Ag1 Ce1 Mg2 [#79]; ML-DFT (r2SCAN); bulk over shear modulus: 2.36
Al1 Li1 Pt1 Zr1 [#160]; ML-DFT (r2SCAN); predicted least direct gap slope with log volume: -0.82 eV
F1 O1 V1 [#59]; ML-r2SCAN+U+rVV10; transverse sound speed: 3.52 km/s
Te2O5 [P21], (102) surface, from the bulk band edges; ML-DFT (r2SCAN); electron affinity: 5.48 eV
C18H8Ag3N3S3 [C2/c]; ML-r2SCAN + spin-orbit coupling; valence spin splitting: 0.00 meV
Ag1 In5 [#123]; ML-DFT (r2SCAN); daylight through a 10 nm film: 14.7 %
Na3 P1 S4(100) [#114]; ML-DFT (r2SCAN); predicted gap at face: 2.63 eV
Lu(SeH)Se [Pm]; ML-r2SCAN+rVV10 shifted to the HSE06 gap; onset of direct absorption at 10 per μm: 3.58 eV